# Surrogate-model predictions (not simulated directly)

At the ML-HSE06 + SOC level, ZnTe/Zn0.5625Mg0.4375Se0.8125Te0.1875, (001) orientation, at the in-plane lattice constant of ZnTe (remark: this method failed a lab check) shows an electron barrier from the first layer into the second of -0.56 eV.
At the ML-r²SCAN level, Na2SiN2 in I-42d, #122 shows a bulk modulus of 99 GPa.
At the ML-HSE06 level, amorphous Si62Y33Ti5 oxide (remark: a learned potential made the glass) shows a predicted gap with tail states of 4.97 eV.
At the ML-r²SCAN level, Bi3AlO6 in R-3 (remark: without LO-TO splitting) shows a highest zone-center phonon of 654 cm-1.